Read every value below as a machine-learned estimate of what the stated method would give, not as a calculation or measurement. Some random noise has been added.

Here the work of separation for Nb(110) on TiAl-terminated Ti$_{3}$AlC(111) with 0.62 ML of B between them (remark: this method has passed no lab check, and failed one on pairs that react) is given by surrogate r2SCAN+rVV10 as about 5.15 J/m^2.
For the first-neighbour pair formed by the C-on-Se substitution and the Hf-on-W substitution in 1L WSe$_{2}$, surrogate DFT-HSE06 gives the pair stabilization energy (energy saved by combining two neutral defects into a neutral complex) as about 0.7 eV.
The predicted energy of segregation (dopant at the optimal interface site minus dopant in the semiconductor) for the amorphous Nb$_{2}$O$_{5}$/Si(100) heterointerface hosting Cl at an interstitial site (remark: an idealized interface; a learned potential made the glass), using surrogate DFT-r2SCAN, is about -5.3 eV.
For a system consisting of the Zn interstitial at the interface of Si(110) with an overlayer of V (remark: an idealized interface), the surrogate DFT-r2SCAN bulk-to-interface transfer energy (dopant energy at the best interface site minus that in the semiconductor) is about -1.82 eV.
The interfacial segregation energy that surrogate DFT-r2SCAN assigns to Te on a host lattice site in the interfacial region of In/Ge(100) (remark: an idealized interface) is about -2.21 eV.
In this work, the relaxed separation energy per unit area for the interface between Tl(0001) and MoSi$_{2}$(101) containing H impurities at 8.5e14 cm⁻² (remark: this method has passed no lab check, and failed one on pairs that react) at the surrogate r2SCAN+rVV10 level is 0.9 J/m^2.
Surrogate DFT-r2SCAN separation energy per unit area (after relaxation, impurity kept on the side that minimizes the energy) for W-terminated W$_{2}$B(001) covered first with 8.9e14 O atoms per square centimetre and then with Bi(0001) (remark: not checked against measurements): about 0.45 J/m^2.
[surrogate DFT-HSE06] The sequential binding energy (energy with which the preformed neutral cluster holds one further neutral interstitial) for a cluster of three Al substituted next to a vacancy in germanium after capturing one Ti atom in an interstitial position is 2.9 eV.
Going by surrogate DFT-HSE06, the E$_{b}$ for neutral defects (isolated defects minus complex) for a sulfur vacancy paired with a silver interstitial defect in 2H-molybdenum disulfide (P6$_{3}$/mmc) should be 2.29 eV.
Q: What is the surrogate DFT-r2SCAN relaxed separation work for an overlayer of Rh(001) on PdCoO$_{2}$(01$\bar{1}$2) with S at an areal density of 10.4 nm^-2 at the buried interface (remark: not checked against measurements)? A: 0.6 J/m^2.
Checked the surrogate DFT-r2SCAN dopant segregation energy (positive if the dopant prefers the semiconductor interior to every interface site) for an interstitial Mo atom at the buried interface of Be-covered Si(110) (remark: an idealized interface) and got about -2.7 eV.
What does surrogate DFT-r2SCAN give for the segregation energy per atom (most stable interface position minus a position inside the semiconductor) of the C_i defect in the interfacial region of PtGe$_{2}$/Ge(100) (remark: an idealized interface)? -2.4 eV.
The surrogate DFT-r2SCAN value of the relaxed work of separation for Nb(110) deposited over 10.1 atoms of P per square nanometre on Zr-terminated CaZrO$_{3}$(010) (remark: not checked against measurements) is 0.5 J/m^2.
The value we adopt for the surrogate DFT-HSE06 Eb for neutral pair from neutral constituents (energy released on pairing) of interstitial B next to interstitial Nb in diamond-cubic Ge (Fd-3m) is 1.8 eV.
